Sr$_9$CaFe$_2$Ge$_6$O$_{25}$ (P-1, no. 2); ML-r2SCAN meta-GGA (remark: without LO-TO splitting); highest-frequency Γ mode without LO–TO splitting 851 cm-1
CaAcGaTiO6 (P-1); ML-r²SCANh (remark: without LO-TO splitting); highest-frequency Γ mode without LO–TO splitting 779 cm-1
Pt4CuBe2 (I4/mmm); ML-r2SCAN meta-GGA (remark: without LO-TO splitting); highest-frequency Γ mode without LO–TO splitting 458 cm-1
Cu$_2$Cd$_2$O$_5$ (I4$_1$/amd, no. 141); ML-r2SCAN meta-GGA (remark: without LO-TO splitting); highest-frequency Γ mode without LO–TO splitting 669 cm-1